Estimates, from a fitted model

For each compound: ML-estimated elastic constant c11 [GPa]; ML-estimated microhardness [GPa]; ML-estimated bulk modulus [GPa]; ML-estimated total thermal conductivity [W/m·K]; ML-estimated formation enthalpy [eV per atom]
Li7O8SbZn2 is 160 4.5 97 2.8 -2.02
ErSi3 is 160 5.5 96 22 -0.42
CaBrCl is 49 0.57 21.2 1.8 -2.57
Cl3HgK is 34 0.34 20.9 0.51 -1.40
Co0.69La0.31 is 110 3.5 89 11 -0.10
Mn5Sn3 [P63/mcm] is 120 3.3 58 5.7 -0.11
Mn2.43Fe0.47Ca0.12Al1.98Si2.94Ge0.06O12 is 310 14 179 4.1 -2.92
N3Ti5 is 390 12 215 22 -1.55
Yb0.6Y0.4 is 33 0.39 21.7 2.4 -0.04
Zn0.74Fe0.18Mg0.08Al1.49Ga0.5O4 [Fd-3m] is 290 13 211 6.2 -2.83
RbMnF2.54Cl0.46 is 100 1.3 58 2.0 -2.88
EuTi0.94Nb0.06O3 is 320 10 184 3.6 -3.45
Co2Ti1.75Sn0.25 is 250 9 170 21 -0.45
Mn2.43Fe0.3995Ga0.0705Ca0.12Al1.98Si3O12 is 310 14 178 4.3 -2.93
GaS4V is 54 2.8 25.9 2.9 -0.80
Cs2.95Rb0.05Sb2Br9 is 24 0.57 13.1 0.32 -1.31
BeN is 380 13 164 36 -0.91
Si2.4Ge0.6N4 is 400 24 224 26 -1.05
Br6PtRb2 is 20 0.9 13.9 0.65 -1.19
Ba2CdIn2CO8 is 150 4.2 96 1.8 -2.21
Hf0.92Y0.08O1.909 is 390 12 194 3.8 -3.89
Pd0.64V0.36 [Fm-3m] is 290 3.4 184 23 -0.18
In2Sr2V is 64 2.0 39.7 1.6 -0.29
CRu [Fm-3m] is 563 19 322 70 0.13
AgBiCl6Rb2 [Fm-3m] is 44 0.76 26.8 0.43 -1.48
Br4Co2I3K3 is 26 0.71 13.3 0.75 -1.20
NaN0.9F0.1O3 [R-3c] is 53 0.24 25.4 1.8 -0.99
HfO14S2Sc2W is 120 5.3 59 2.6 -2.58
ZnGa2Te3.96Se0.04 is 56 2.4 36.4 3.2 -0.49
Ca0.6Fe0.4O is 180 6.2 111 4.5 -2.55
Co3Ge is 280 5.2 192 25 -0.13
FGaV is 160 4.7 101 3.8 -1.59